# Learned estimates of DFT results for possibly hypothetical materials (not calculations)

compound	symmetry	case	theory	remark	result
orthorhombic Ca<sub>3</sub>Se<sub>4</sub>V	Pnma, No. 62	-	ML-HSE06	-	predicted energy gap 2.36 eV
Al<sub>x</sub>Ga<sub>1−x</sub>As (x = 0.25)/In<sub>0.5</sub>Ga<sub>0.5</sub>As<sub>0.625</sub>P<sub>0.375</sub> heterojunction, (110) orientation, at the in-plane lattice constant of Zn<sub>0.375</sub>Mg<sub>0.625</sub>S	-	-	ML-HSE06+SOC	this method failed a lab check	valence band offset (first layer relative to the second layer) -0.14 eV
monoclinic BeMgS<sub>12</sub>Si<sub>4</sub>Sr<sub>2</sub>	Cm, No. 8	-	ML-r2SCAN+rVV10	-	m<sub>e</sub>* 1.06 m₀
tetragonal Ga<sub>3</sub>MnRh<sub>4</sub>Sr<sub>2</sub>	P-4m2, No. 115	-	ML-r2SCAN	-	plasma energy ħω_p 2.67 eV
orthorhombic Al<sub>3</sub>NTa<sub>6</sub>Zn<sub>2</sub>	Amm2, No. 38	-	ML-r2SCAN	-	compression modulus 194 GPa
Pnma GeSe(001) on Fm-3m PbS(110)	-	-	ML-r2SCAN+rVV10	this method failed a lab check	ideal work of separation 0.44 J/m²
Np3Se	I-4	-	ML-r2SCAN	-	plasma energy ħω_p 1.33 eV
cubic N<sub>6</sub>Na<sub>5</sub>Ti<sub>3</sub>	Im-3m, No. 229	-	ML-r2SCAN	-	predicted energy gap 0.00 eV
a-Pb-Se-Te-As (28 at.% Se, 22 at.% Te and 6 at.% As, balance Pb)	-	-	ML-r2SCAN with HSE06's shift	a learned potential made the glass; this method failed a lab check	predicted Tauc band gap 1.01 eV
LaGa0.75Lu0.25O3/KTaO3 on SrTiO3(001)	-	-	an ML model of a dielectric-dependent hybrid+SOC	this method failed a lab check	valence band offset (first layer relative to the second layer) 0.39 eV
orthorhombic Al<sub>23</sub>Pt<sub>2</sub>Ru<sub>2</sub>	Pmm2, No. 25	neutral missing Al atom (v<sub>Al</sub>), aluminum chemical potential at its upper limit	ML-r2SCAN	-	formation enthalpy 0.45 eV
pyrochlore Lu<sub>2</sub>Sn<sub>2</sub>O<sub>7</sub>(110)/cubic LuNiSb(110)	-	-	ML-r2SCAN+rVV10 with HSE06 band edges	-	valence band offset (film relative to the substrate) -3.66 eV
Cu(001) on ZrSi(210) (FeB structure)	-	-	ML-r2SCAN+rVV10	this method failed a lab check	ideal work of separation 2.99 J/m²
amorphous SiO<sub>2</sub>/HfO<sub>2</sub> gate stack with 75% Lu–25% Po oxide dipole layer	-	-	ML-r2SCAN	a learned potential made the glass; this method failed a lab check; the HfO2 is largely crystalline	threshold-voltage change (ΔV<sub>TH</sub>) -0.614 V
GaN channel with an a-B<sub>0.7</sub>Ga<sub>0.3</sub>O<sub>0.91</sub>N<sub>0.39</sub> dielectric	-	-	ML-r2SCAN with hybrid band edges	a learned potential made the glass; this method failed a lab check	conduction band offset (insulator relative to the semiconductor) 2.97 eV
crystalline Ni3Ir on amorphous ZrO2 with 4.5 O/nm² between them	-	-	ML-r2SCAN	a learned potential made the glass; this method failed a lab check	gate electrode EWF 5.29 eV
cubic CaIr<sub>4</sub>Sn<sub>12</sub>	Im-3, No. 204	Sn_Ir + Ir_Sn antisite pair, charge: 0	ML-r2SCAN	-	formation energy of a pair of neighbouring anti-site defects 2.57 eV
cubic Au<sub>3</sub>PdPt<sub>2</sub>	Fm-3m, No. 225	-	ML-r2SCAN	-	mean linear CTE at room temperature 12.3 10⁻⁶/K
tetragonal ZnSiAs<sub>2</sub>(110) grown on cubic MgRh<sub>2</sub>O<sub>4</sub>(110)	-	-	ML-r2SCAN+rVV10	this method failed a lab check	ideal work of separation 2.46 J/m²
fcc Ag	-	Al as a dilute alloying solute	ML-r2SCAN	-	enthalpy of solution from the pure element -0.16 eV
a-Se-S-Sb (40 at.% S and 18 at.% Sb, balance Se)	-	-	ML-r2SCAN with HSE06's shift	a learned potential made the glass; this method failed a lab check	predicted Tauc band gap 1.46 eV
a-As-Se-Te-S (39 at.% Se, 7 at.% Te and 2 at.% S, balance As)	-	-	an ML model of a learned potential	-	mass density ρ<sub>m</sub> 4.38 g/cc
Ba3PtO6	C2/m	(31-1) surface	ML-RPBE	-	energy of hydrogen adsorption with the revised Perdew–Burke–Ernzerhof (RPBE) functional -1.73 eV
orthorhombic AuBaLaTe<sub>3</sub>	Cmcm, No. 63	-	ML-r2SCAN+rVV10	-	m<sub>e</sub>* 0.68 m₀